Estimates, from a fitted model

Columns: ML-estimated Debye characteristic temperature [K]; ML-estimated thermal conductivity [W/(m K)]; ML-estimated volume per atom [Å³ per atom]
MgTlCu4 is 240 54 14.67
orthorhombic Ag1 Ba2 P3 (Fddd) is 260 1.6 26.4
As2 Co3 is 350 4.8 13.05
BaCo<sub>1.98</sub>Ni<sub>0.02</sub>Ga<sub>9</sub> is 310 30 17.82
Sr<sub>8</sub>Ga<sub>13.91</sub>Si<sub>32.09</sub> is 370 13 20.3
Nb<sub>0.88</sub>Zr<sub>0.12</sub> is 250 25 18.60
Fe<sub>0.9</sub>Co<sub>0.1</sub>Sb<sub>2</sub> is 330 3.2 20.2
Ag3 As11 is 240 1.3 23.0
Ag1 B3 S6 Sr1 is 250 1.3 20.5
Bi1 O1 Pt1 is 210 15 17.28
Cs2NiC2 is 170 1.8 28.0
K2As3Rh3 is 220 14 22.4
Al2 C1 Ce1 Mo2 is 360 5.4 16.32
Ba2 Cu1 O3 is 330 2.0 17.09
Hf<sub>2</sub>Ni<sub>0.2</sub>Fe<sub>0.8</sub> is 230 6.3 18.27
B11 Nd1 is 960 71 8.45
Sr3Ta2CaO9 (P-3m1) is 420 2.4 13.96
La<sub>0.5</sub>Ce<sub>0.5</sub>Zn<sub>0.93</sub>Sb<sub>2</sub> is 230 6.0 26.4
CeRh0.3Ni0.7In5 is 220 29 23.1
Ba1 Ir1 Rh1 is 160 11 20.4
TaNi2S is 290 6.8 13.30
Al2 As2 Ce1 is 290 9 23.3
YNi0.9Fe0.1Ge3 is 320 15 17.65
Pd2 Si1 Zr1 is 240 9 15.72
Ag1 Ge1 Nd1 is 290 1.9 21.8
RbI<sub>0.95</sub>Br<sub>0.05</sub> is 110 1.7 48.7
Ti<sub>3</sub>Al<sub>0.2</sub>Ga<sub>0.8</sub> is 440 6.5 16.61
K5GeP3 is 230 1.2 29.9
Fe<sub>2</sub>Hf<sub>0.62</sub>Ti<sub>0.38</sub> is 400 14 13.79
Ta<sub>0.48</sub>Hf<sub>0.52</sub> is 150 18 20.2
Ta<sub>0.07</sub>Hf<sub>0.93</sub> is 200 17 22.2
Cr1 S3 Si1 is 340 2.8 19.18